Formula	Space group	System	Theory	Remark	Result
orthorhombic KY₂CuSe₄	No. 63	-	ML-r2SCAN+rVV10	-	effective hole mass 0.75 mₑ
interface of Ba₀.₅Pb₀.₅Hf₀.₂₅Ti₀.₇₅O₃ with PbSn₀.₂₅Ti₀.₇₅O₃, strained to Sr₀.₅Pb₀.₅Hf₀.₅Sn₀.₅O₃ (001)	-	-	an ML model of a dielectric-dependent hybrid with spin–orbit coupling	this method failed a lab check	VBO (Ba₀.₅Pb₀.₅Hf₀.₂₅Ti₀.₇₅O₃ relative to PbSn₀.₂₅Ti₀.₇₅O₃) -0.29 eV
rhombohedral ScNbFeGe₃	No. 166	(112̄0) surface plane	ML-r2SCAN	-	surface energy γ 1.37 J/m2
alpha-trizinc divanadate	-	-	ML-r2SCAN, quasi-harmonic to first order	-	r²SCAN orientation-averaged coefficient of linear thermal expansion at room temperature 10.0 ppm/°C
interface of GaSb with CdSe, strained to InAs (001)	-	-	ML-HSE06 with spin–orbit coupling	this method failed a lab check	CBO (CdSe relative to GaSb) -0.69 eV
La0.5Bi0.5InO3/PbTiO3 on LaScO3(001)	-	-	an ML model of a dielectric-dependent hybrid with spin–orbit coupling	this method failed a lab check	VBO (La₀.₅Bi₀.₅InO₃ relative to PbTiO₃) -0.41 eV
tetragonal TaZnPd₂	No. 139	V_Zn× defect, zinc chemical potential at its upper limit	ML-r2SCAN	-	formation energy E_f 1.56 eV
BL SrCl₂O₄	-	-	ML-r2SCAN+rVV10	this method failed a lab check	work of adhesion 0.317 J/m2
cubic Au₃Cu₄F₁₂	No. 204	(100) surface plane	an ML model of the study of adsorption in HSE06 (starting from r2SCAN+rVV10's structures)	-	HSE06 adsorption energy of H -1.21 eV
non-crystalline Zr₂₅.₇Y₁₅.₁O₂₉.₆N₂₉.₆	-	-	ML-r2SCAN with HSE06's shift	a learned potential made the glass; this method failed a lab check	predicted optical band gap (Tauc) 3.06 eV
triclinic Sr₂ZnReO₆	No. 1	-	ML-r2SCAN	-	electron effective mass 3.0 mₑ
monoclinic Ag₂K₂Te₃Br₂	No. 5	(100) surface plane	ML-r2SCAN+rVV10	-	VBM depth below vacuum 5.06 eV